Neural-network predictions for materials that may not exist:

According to ML-r²SCAN+rVV10, PbB<sub>10</sub>N<sub>2</sub>H<sub>8</sub>Br<sub>2</sub> (C2/m) has a cohesive energy E<sub>c</sub> including the spin-orbit interaction of 4.71 eV atom⁻¹.

At the ML-r²SCAN+rVV10 level, Ru<sub>3</sub>Tl<sub>8</sub>Na<sub>3</sub>I<sub>17</sub>Br<sub>6</sub> (I4/mmm) shows a cohesive energy E<sub>c</sub> including the spin-orbit interaction of 2.45 eV atom⁻¹.

At the ML-r2SCAN meta-GGA level, Ta<sub>14</sub>TiSi<sub>9</sub>Ir<sub>21</sub> (I2<sub>1</sub>2<sub>1</sub>2<sub>1</sub>) shows a cohesive energy E<sub>c</sub> including the spin-orbit interaction of 7.12 eV atom⁻¹.

According to ML-r²SCAN+rVV10, Cd<sub>3</sub>HgCl<sub>8</sub> (R-3m) has a cohesive energy E<sub>c</sub> including the spin-orbit interaction of 2.50 eV atom⁻¹.